# Properties predicted by machine learning for possibly hypothetical materials (not first-principles results)

Calculations on YIn3S6 (space group P2_1/m) with ML-DD-r²SCANH with spin-orbit coupling yield an E_g^dir − E_g (DD-r2SCANH) of 0.05 eV.

With ML-DD-r²SCANH with spin-orbit coupling, we obtain for Mg4TeSe3 (space group R3m) an E_g^dir − E_g (DD-r2SCANH) of 0.00 eV.

Calculations on K4Mg3Ge2Sb6 (space group C2) with ML-DD-r²SCANH with spin-orbit coupling yield an E_g^dir − E_g (DD-r2SCANH) of 0.08 eV.

Calculations on Mg2ZnSeS2 (space group Cmc21) with ML-DD-r²SCANH with spin-orbit coupling yield an E_g^dir − E_g (DD-r2SCANH) of 0.00 eV.

With ML-DD-r²SCANH with spin-orbit coupling, we obtain for BaNb2O6 (space group Pbam) an E_g^dir − E_g (DD-r2SCANH) of 0.47 eV.

Calculations on Cs7Co4Se8 (space group C2/c) with ML-DD-r²SCANH with spin-orbit coupling yield an E_g^dir − E_g (DD-r2SCANH) of 0.03 eV.

With ML-DD-r²SCANH with spin-orbit coupling, we obtain for BaLi2SnS4 (space group I222) an E_g^dir − E_g (DD-r2SCANH) of 0.03 eV.

With ML-DD-r²SCANH with spin-orbit coupling, we obtain for SrCdB2O5 (space group C2/c) an E_g^dir − E_g (DD-r2SCANH) of 0.21 eV.

With ML-DD-r²SCANH with spin-orbit coupling, we obtain for HgBe3S4 (space group I-42m) an E_g^dir − E_g (DD-r2SCANH) of 0.01 eV.

With ML-DD-r²SCANH with spin-orbit coupling, we obtain for Tl4SnS4 (space group Cc) an E_g^dir − E_g (DD-r2SCANH) of 0.11 eV.

With ML-DD-r²SCANH with spin-orbit coupling, we obtain for Zn2Sc2(B2O5)(BO3)2 (space group P-1) an E_g^dir − E_g (DD-r2SCANH) of 0.06 eV.

With ML-DD-r²SCANH with spin-orbit coupling, we obtain for Na3AgIr2Te4 (space group Pmn2_1) an E_g^dir − E_g (DD-r2SCANH) of 0.14 eV.

With ML-DD-r²SCANH with spin-orbit coupling, we obtain for GeSi2 (space group P4_2/ncm) an E_g^dir − E_g (DD-r2SCANH) of 0.20 eV.

With ML-DD-r²SCANH, we obtain for KMgAsO4 (space group P2_1) an E_g^dir − E_g (DD-r2SCANH) of 0.02 eV.

With ML-DD-r²SCANH with spin-orbit coupling, we obtain for MgSn4O5 (space group I-4) an E_g^dir − E_g (DD-r2SCANH) of 0.33 eV.

Calculations on LiTcO4 (space group Cc) with ML-DD-r²SCANH with spin-orbit coupling yield an E_g^dir − E_g (DD-r2SCANH) of 0.02 eV.